- Hg4VS8 (space group P6_3/mmc, #194): ML-DFT-PBEsol ρ(300 K) 118 μΩ cm